Estimates for ideal, clean interfaces

Q: What does ML-predicted r2SCAN+rVV10 give for TiSi2 (001) [Cmcm] on a KI (100) [Fm-3m] substrate (remark: this method failed a lab check: work of separation)?
A: The work of separation is 0.3 J/m².

Q: What does ML-predicted r2SCAN+rVV10 give for TiGe2 (010) [Fddd] on a Ti2InN (0001) [P63/mmc] substrate?
A: The work of separation is 3.71 J/m².

Q: What does ML-predicted r2SCAN+rVV10 give for MoP (10-10) [P-6m2] on a CaMg2N2 (0001) [P-3m1] substrate (remark: this method failed a lab check: work of separation)?
A: The work of separation is 1.24 J/m².

Q: What does ML-predicted r2SCAN+rVV10 give for ScRh3 (111) [Pm-3m] on a HfW2 (111) [Fd-3m] substrate?
A: The work of separation is 5.49 J/m².

Q: What does ML-predicted r2SCAN+rVV10 give for IrGe (011) [Pnma] on a MgAu (100) [Pm-3m] substrate?
A: The work of separation is 2.5 J/m².

Task: estimate the ML-predicted r2SCAN+rVV10 result for Co2MnGa (100) [Fm-3m] on a W2B (211) [I4/mcm] substrate.
Answer: work of separation 5.21 J/m²

Q: What does ML-predicted r2SCAN+rVV10 give for Y4C5 (100) [Pbam] on a ZnCl2 (100) [Pna21] substrate (remark: this method failed a lab check: work of separation)?
A: The work of separation is 1.45 J/m².

Q: What does ML-predicted r2SCAN+rVV10 give for Pmmn Cu3Al(001) on P63/mmc Hf2S(0001)?
A: The work of separation is 3.65 J/m².

Q: What does ML-predicted r2SCAN+rVV10 give for Pnma IrGe(011) on Pm-3m PdCu3(100)?
A: The work of separation is 2.91 J/m².

Task: estimate the ML-predicted r2SCAN+rVV10 result for Ni2In3 (10-10) [P-3m1] on a CrB4 (100) [Pnnm] substrate.
Answer: work of separation 3.38 J/m²

Q: What does ML-predicted r2SCAN+rVV10 give for I4/mmm ZrAl3(001) on I-4 Ni3P(110)?
A: The work of separation is 3.14 J/m².

Task: estimate the ML-predicted r2SCAN+rVV10 result for HfW2 (111) [Fd-3m] on a BaPdS2 (110) [Cmcm] substrate (remark: this method failed a lab check: work of separation).
Answer: work of separation 3.3 J/m²

Task: estimate the ML-predicted r2SCAN+rVV10 result for TbZn (111) [Pm-3m] on a Pd3Sn (111) [Pm-3m] substrate.
Answer: work of separation 2.96 J/m²

Q: What does ML-predicted r2SCAN+rVV10 give for GaP (110) [F-43m] on a Si3Ge (110) [P-4m2] [diamond structure (100)] substrate?
A: The work of separation is 1.83 J/m².

Task: estimate the ML-predicted r2SCAN+rVV10 result for HfO2 (001) [P42/nmc] on a GeS (100) [Pnma] substrate.
Answer: work of separation 0.37 J/m²

Q: What does ML-predicted r2SCAN+rVV10 give for PtGeSe (010) [Pca21] on an As2O5 (100) [P212121] substrate?
A: The work of separation is 0.89 J/m².

Q: What does ML-predicted r2SCAN+rVV10 give for Cmcm CaAg(010) on Pnma BaCu2Se2(101) (remark: this method failed a lab check: work of separation)?
A: The work of separation is 1.19 J/m².

Q: What does ML-predicted r2SCAN+rVV10 give for P-3m1 Zr5Te6(10-10) on P-31m InSiTe3(0001) (remark: this method failed a lab check: work of separation)?
A: The work of separation is 0.36 J/m².

Task: estimate the ML-predicted r2SCAN+rVV10 result for Pt3Si (10-1) [C2/m] on a Na3OCl (110) [Pm-3m] substrate (remark: this method failed a lab check: work of separation).
Answer: work of separation 1.61 J/m²

Task: estimate the ML-predicted r2SCAN+rVV10 result for Pm-3m NiAl(111) on I-42d SiO2(001) (remark: this method failed a lab check: work of separation).
Answer: work of separation 2.19 J/m²

Q: What does ML-predicted r2SCAN+rVV10 give for MgTiO3 (01-12) [R-3] on a Si2N2O (110) [Cmc21] substrate?
A: The work of separation is 3.11 J/m².

Task: estimate the ML-predicted r2SCAN+rVV10 result for YAg (100) [Pm-3m] on a WC (11-20) [P-6m2] substrate.
Answer: work of separation 3.81 J/m²

Task: estimate the ML-predicted r2SCAN+rVV10 result for CuAlO2 (01-12) [R-3m] on a CsCl (110) [Pm-3m] substrate.
Answer: work of separation 0.62 J/m²

Q: What does ML-predicted r2SCAN+rVV10 give for Pm (0001) [P63/mmc] on a ZrB2 (0001) [P6/mmm] substrate?
A: The work of separation is 3.89 J/m².